Surrogate-model predictions for known or invented materials (not first-principles results):

We ran ML-DFT-HSE06 on HfTa3AlO11 in Pccn and found that its predicted bandgap is 4.61 eV. We ran ML-DFT-HSE06 on Ag2CdIn2S5 in #198 and found that its predicted bandgap is 1.50 eV. We ran ML-DD-r2SCANH with spin-orbit coupling on Ag2O3Ti in #173 and found that its predicted bandgap is 2.79 eV. We ran ML-evGW0 on FGdMgO2 in #160 and found that its predicted bandgap is 7.28 eV. We ran ML-DFT-HSE06 on Cu3Ge2La2Se4Te7 in #99 and found that its predicted bandgap is 0.00 eV. We ran ML-DFT-HSE06 on CdCl3K in #62 and found that its predicted bandgap is 5.02 eV. We ran ML-DFT-HSE06 on S4Ta3Te2 in #156 and found that its predicted bandgap is 0.00 eV. We ran ML-DFT-HSE06 on C12H18Ge6O in #15 and found that its predicted bandgap is 4.02 eV.